Estimates, from a fitted model

For each compound: ML-estimated elastic stiffness constant C11 [GPa]; ML-estimated thermal conductivity [W/(m K)]
Mg₀.₀₆₉Ca₀.₀₈₁Al₁.₈₇Si₃Ga₀.₀₃Fe₂.₉₂₅O₁₂ | 300 4.3
Ta₀.₅Cr₂.₅ | 400 40
Mg₂AsF | 130 4.3
Al₂As₂C₂S₁₁ | 27 2.0
Zn₄N | 150 20
GaFe2Mo | 240 15
Nd₃Al₅O₁₂ | 310 8
Ge₀.₈V₆.₃₂Re₀.₈₂₇₂Ir₀.₀₅₂₈ | 320 11
Pd₀.₁Pt₀.₉ | 340 62
Li₆MnCl₈ | 46 1.5
Ti(PO₄)₂ [No. 198] | 210 5.4
TbCe | 43 9
Ta₅SiB₂ | 480 30
cesium metatantalate (CsTaO₃) | 160 3.2
Mn₃Al₂(SnO₄)₃ | 270 3.8
Ca(HS)₂ [No. 164] | 50 7.2
CaIF | 66 2.3
La₃Zn | 49 10
osmium(III) bromide (OsBr₃) | 35 2.7
Pd2SiN5 | 190 35
HgTiBr₅ | 23 0.48
YbNiAl₄F₂ | 170 17
Re₅B₂Ge [No. 140] | 520 13
LiAl0.29Zn0.71 | 73 51